Surrogate-model predictions

{"compound": "ThTe(110) (Pm-3m) with a NiGe(101) (Pnma) overlayer", "method": "ML-predicted r²SCAN+rVV10", "work of separation [J/m²]": 2.17}
{"compound": "TaAs(001) (I4_1md) with a V5Si3(110) (I4/mcm) overlayer", "method": "ML-predicted r²SCAN+rVV10", "work of separation [J/m²]": 4.86}
{"compound": "SnO(001) (P4/nmm) with a LaSn3(100) (Pm-3m) overlayer", "method": "ML-predicted r²SCAN+rVV10", "remark": "this method failed a lab check: work of separation", "work of separation [J/m²]": 0.73}
{"compound": "P63/mmc Nb2GaC(0001) on P63/mmc Re(10-10)", "method": "ML-predicted r²SCAN+rVV10", "work of separation [J/m²]": 5.3}
{"compound": "Pt(100) (Fm-3m) with a Zr(10-10) (P6_3/mmc) overlayer", "method": "ML-predicted r²SCAN+rVV10", "work of separation [J/m²]": 6.32}
{"compound": "CaGa4O7(100) (C2/c) with a Mg2Sn(111) (Fm-3m) overlayer", "method": "ML-predicted r²SCAN+rVV10", "work of separation [J/m²]": 1.62}
{"compound": "NiTe2(0001) (P-3m1) with an YMg(110) (Pm-3m) overlayer", "method": "ML-predicted r²SCAN+rVV10", "work of separation [J/m²]": 2.08}
{"compound": "K3OI(100) (Pm-3m) with an ErMg(100) (Pm-3m) overlayer", "method": "ML-predicted r²SCAN+rVV10", "remark": "this method failed a lab check: work of separation", "work of separation [J/m²]": 1.53}
{"compound": "Pm-3m TiTc(110) on Ima2 Ca2Al2O5(010)", "method": "ML-predicted r²SCAN+rVV10", "remark": "this method failed a lab check: work of separation", "work of separation [J/m²]": 2.01}
{"compound": "P6422 TaSi2(10-10) on Pm-3m ZrRu(100)", "method": "ML-predicted r²SCAN+rVV10", "work of separation [J/m²]": 5.14}
{"compound": "SrF2(111) (Fm-3m) with a WSi2(101) (I4/mmm) overlayer", "method": "ML-predicted r²SCAN+rVV10", "remark": "this method failed a lab check: work of separation", "work of separation [J/m²]": 0.44}
{"compound": "TiN(001)/CaTiO3(100)", "method": "ML-predicted r²SCAN+rVV10", "remark": "this method failed a lab check: a work of adhesion's change between two substrates", "work of separation [J/m²]": 1.35}